Machine-learning estimates, not calculations

## orthorhombic AuSn4(010)/β-WP2(010) junction
ML-predicted r2SCAN+rVV10 results
interface separation energy: 0.9 J m⁻²

## cubic ScSe(100)/perovskite CaSnO3(001) junction
ML-predicted r2SCAN+rVV10 results
remark: this method failed a lab check: work of separation
interface separation energy: 2.45 J m⁻²

## Cu3Au(111)/Li2CO3(001)
ML-predicted r2SCAN+rVV10 results
remark: this method failed a lab check: a work of adhesion's change between two substrates
work of interfacial separation per unit area: 0.52 J m⁻²

## Li(110)/baddeleyite-structured ZrO2(−111)
ML-predicted r2SCAN+rVV10 results
remark: this method failed a lab check: a work of adhesion's change between two substrates
work of interfacial separation per unit area: 1.26 J m⁻²

## hcp Er(0001)/CsCl-type TmTl(111) junction
ML-predicted r2SCAN+rVV10 results
interface separation energy: 2.36 J m⁻²

## orthorhombic Pd3S(001)/tetragonal ZrO2(001) junction
ML-predicted r2SCAN+rVV10 results
remark: this method failed a lab check: work of separation
interface separation energy: 1.18 J m⁻²

## orthorhombic Y3Ge5(001)/rock-salt KF(100) junction
ML-predicted r2SCAN+rVV10 results
remark: this method failed a lab check: work of separation
interface separation energy: 0.24 J m⁻²

## P4/mbm YB4(100) on Fm-3m GeTe(111)
ML-predicted r2SCAN+rVV10 results
remark: this method failed a lab check: work of separation
interface separation energy: 1.84 J m⁻²

## hexagonal NbSe2(0001)/trigonal SrMg2Sb2(0001) junction
ML-predicted r2SCAN+rVV10 results
remark: this method failed a lab check: work of separation
interface separation energy: 0.67 J m⁻²

## cubic HfRu(100)/SiO2(001) (P41212) junction
ML-predicted r2SCAN+rVV10 results
remark: this method failed a lab check: work of separation
interface separation energy: 2.98 J m⁻²

## hexagonal Tm(0001)/cubic ScB12(111) junction
ML-predicted r2SCAN+rVV10 results
interface separation energy: 4.94 J m⁻²

## monoclinic Sr2Ru3O10(10-1)/tetragonal AgGaS2(101) junction
ML-predicted r2SCAN+rVV10 results
remark: this method failed a lab check: work of separation
interface separation energy: 1.23 J m⁻²

## cubic TiNiSn(110)/orthorhombic Na2S5(110) junction
ML-predicted r2SCAN+rVV10 results
interface separation energy: 2.21 J m⁻²

## hexagonal NbSe2(0001)/cubic ScPt(111) junction
ML-predicted r2SCAN+rVV10 results
interface separation energy: 2.08 J m⁻²

## hexagonal Y5Ge3(0001)/trigonal CaMg2As2(0001) junction
ML-predicted r2SCAN+rVV10 results
remark: this method failed a lab check: work of separation
interface separation energy: 1.55 J m⁻²

## tetragonal BiOBr(001)/rhombohedral ScBO3(10-14) junction
ML-predicted r2SCAN+rVV10 results
interface separation energy: 0.32 J m⁻²

## tetragonal MnPd(101)/fcc Au(100) junction
ML-predicted r2SCAN+rVV10 results
interface separation energy: 2.86 J m⁻²

## cubic SrHg(100)/PbFCl-type LaSF(001) junction
ML-predicted r2SCAN+rVV10 results
remark: this method failed a lab check: work of separation
interface separation energy: 1.11 J m⁻²

## tetragonal Pd4S(100)/orthorhombic Y3Ge4(001) junction
ML-predicted r2SCAN+rVV10 results
interface separation energy: 3.59 J m⁻²

## fcc Ag(100)/cubic GaAs(110) junction
ML-predicted r2SCAN+rVV10 results
remark: this method failed a lab check: work of separation
interface separation energy: 1.16 J m⁻²

## R-3m Ti8C5(01-12) on Fm-3m NbC(100)
ML-predicted r2SCAN+rVV10 results
interface separation energy: 4.44 J m⁻²

## tetragonal Ni2B(101)/orthorhombic Ag3PS4(010) junction
ML-predicted r2SCAN+rVV10 results
remark: this method failed a lab check: work of separation
interface separation energy: 1.71 J m⁻²

## hexagonal MgB2(10-11)/rutile IrO2(110) junction
ML-predicted r2SCAN+rVV10 results
interface separation energy: 3.5 J m⁻²

## fcc Co(100)/orthorhombic BaCO3(101) junction
ML-predicted r2SCAN+rVV10 results
remark: this method failed a lab check: work of separation
interface separation energy: 0.46 J m⁻²

## tetragonal Zr3Si(100)/tetragonal Sr4As2O(001) junction
ML-predicted r2SCAN+rVV10 results
remark: this method failed a lab check: work of separation
interface separation energy: 1.4 J m⁻²

## tetragonal CrO2(101)/body-centered tetragonal In(001) junction
ML-predicted r2SCAN+rVV10 results
interface separation energy: 1.5 J m⁻²

## Cmcm ScGe(111) on Pm-3m TmTl(111)
ML-predicted r2SCAN+rVV10 results
interface separation energy: 1.86 J m⁻²

## Pb(001)/SrF2(110)
ML-predicted r2SCAN+rVV10 results
remark: this method failed a lab check: a work of adhesion's change between two substrates
work of interfacial separation per unit area: 0.28 J m⁻²

## P63/mmc Ru(10-11) on P4/mmm NbIr(101)
ML-predicted r2SCAN+rVV10 results
interface separation energy: 5.67 J m⁻²

## hexagonal Mo2GaC(0001)/trigonal CaO2H2(0001) junction
ML-predicted r2SCAN+rVV10 results
remark: this method failed a lab check: work of separation
interface separation energy: 0.74 J m⁻²

## P4/mcc NbTe4(100) on P-62m Pd2Si(10-10)
ML-predicted r2SCAN+rVV10 results
interface separation energy: 1.34 J m⁻²

## rock-salt GdSb(100)/orthorhombic BiTi8O7(010) junction
ML-predicted r2SCAN+rVV10 results
interface separation energy: 1.53 J m⁻²